# Machine-learning estimates for real and hypothetical materials (not simulated directly)

Q: What does ML-r2SCAN+rVV10 with HSE06 band edges give for the LiZn(111)/RbNdSe2(0001) interface (remark: this method failed a lab check; 4f levels left out)?
A: The n-SBH is 1.54 eV.

Task: estimate the ML-r²SCAN result for the (10-10) surface of Ca6La3Ga2GeV6O27 (P-31m).
Answer: specific surface energy 1.21 J/m2

Q: What does ML-r2SCAN on a learned potential's paths give for Li migration by the interstitial mechanism in Li3NbO4 (C2/c) (charge: 1, path: the easiest)?
A: The activation energy for migration is 0.37 eV.

Q: What does ML-HSE06 + spin-orbit coupling give for ZnS0.1875Te0.8125/AlAs0.375Sb0.625 on GaSb(001) (remark: this method failed a lab check)?
A: The ΔEv (ZnS0.1875Te0.8125 relative to AlAs0.375Sb0.625) is -0.27 eV.

Task: estimate the ML-r2SCAN+rVV10 result for Mo(110) on CaF2(110) (fluorite structure) (remark: this method failed a lab check).
Answer: work of separation W_sep 0.65 J/m2

Task: estimate the ML-r2SCAN+U result for the (100) CaNiAs2O7 surface (P21/c).
Answer: specific surface energy 0.70 J/m2

Task: estimate the ML-r2SCAN+rVV10 result for the (100) surface of SnSe (Pnma).
Answer: IP 4.67 eV

Task: estimate the ML-r²SCAN result for Fe3VO7 (R3m).
Answer: static dielectric constant ε0 15.7

Task: estimate the ML-r²SCAN result for Cu3Zn2 (C2/m).
Answer: estimated bandgap energy 0.00 eV

Task: estimate the ML-r²SCAN result for CoAl/ZnSe(001).
Answer: interfacial energy σ 1.22 J/m2

Q: What does ML-r²SCAN give for Ba3Sc6Pt8Rh4 (Cmmm)?
A: The estimated bandgap energy is 0.00 eV.

Task: estimate the ML-r2SCAN+rVV10 with HSE06 band edges result for P42/mnm IrO2(100) on Fm-3m SrTe(100) (remark: this method failed a lab check).
Answer: n-SBH 1.38 eV

Task: estimate the ML-r2SCAN+rVV10 with HSE06 band edges result for Fm-3m Ni(111) on P4/nmm PrOBr(001) (remark: this method failed a lab check; 4f levels left out).
Answer: n-SBH 1.72 eV

Task: estimate the ML-r2SCAN+rVV10 result for the (01-12) YGaF6 surface (R-3).
Answer: IP 9.75 eV

Q: What does ML-r2SCAN+U give for the (2-1-19) NaCo2TeO6 surface (R3)?
A: The IP is 5.81 eV.

Q: What does ML-r2SCAN+rVV10 with HSE06 band edges give for Sr2NBr(0001) grown on Sr3GaN3(0001)?
A: The ΔEv (Sr2NBr relative to Sr3GaN3) is -1.46 eV.